Provenance: each value below was estimated by a machine-learned model emulating the named method, and none was calculated or measured. Some random noise has been added.

Within estimated r2SCAN, the segregation energy for a single C interstitial at the interface of ZrGe (FeB type) on Si(001) (remark: an idealized interface) comes to about -2.9 eV.
The interfacial dopant segregation energy that estimated r2SCAN assigns to the P-on-Si substitution at the plane of contact between Mo3Ga and Si(111) (remark: an idealized interface) is -0.73 eV.
The short answer is that the estimated r2SCAN interface segregation energy (referenced to the dopant inside the semiconductor, negative if the best interface site attracts it) for the Ti_i defect located at the Si(001)/PdSn3 (relaxed from COD 1536193) boundary (remark: an idealized interface) is -2.0 eV.
With estimated r2SCAN, the energy of segregation (dopant at the optimal interface site minus dopant in the semiconductor) for Mo on SiGe(110) with interstitial Na at the interface (remark: an idealized interface) is -1.5 eV.
Result for S at a site normally held by Si sitting between the WNi4 film and the Si(111) surface (remark: an idealized interface), estimated r2SCAN level, best-site segregation energy: -2.37 eV.
System: Al on the Si sublattice at the Si(110) face beneath a layer of ZrSi2 (remark: an idealized interface); functional: estimated r2SCAN; minimum segregation energy (interface minus semiconductor interior, at the most favourable site): about -1.0 eV.
We report the estimated r2SCAN segregation energy (final minus initial energy as the dopant leaves the semiconductor interior for the best interface site) for an interface between NiSi2 (fluorite type) and Ge(111) containing In at a site normally held by Ge (remark: an idealized interface) as -0.6 eV.
For substitutional Be at the junction of Pt and Ge(001) (remark: an idealized interface), the interface segregation energy (referenced to the dopant inside the semiconductor, negative if the best interface site attracts it) expected from estimated r2SCAN is -0.91 eV.
The estimated r2SCAN number for the segregation energy of the amorphous HfO2/Si(001) interface with the W_i defect (remark: an idealized interface; a learned potential made the glass) is 0.20 eV.
If estimated r2SCAN is used for a single C interstitial at the boundary between Ge(001) and a film of ZrGe2 (remark: an idealized interface), the resulting bulk-to-interface segregation energy is about -3.7 eV.
The estimated r2SCAN data give the dopant segregation energy (positive if the dopant prefers the semiconductor interior to every interface site) for the N_i defect at the interface that Ge(110) forms with Ru (remark: an idealized interface) as -1.64 eV.
Applied to one Na atom in an interstitial position at an interface site in the Sr/Si(001) stack (remark: an idealized interface), estimated r2SCAN gives the interface segregation energy (lowest-energy interface site minus semiconductor bulk site) as -0.8 eV.
For Pt at an interstitial site at the interface of Si(111) with an overlayer of Ru (hcp) (remark: an idealized interface), we find the estimated r2SCAN segregation energy (final minus initial energy as the dopant leaves the semiconductor interior for the best interface site) to be -1.7 eV.
In the estimated r2SCAN description of the F_i defect at the interface between Ti3Rh5 (relaxed from COD 1523696) and Si(110) (remark: an idealized interface), the interface segregation energy (referenced to the dopant inside the semiconductor, negative if the best interface site attracts it) is -2.05 eV.
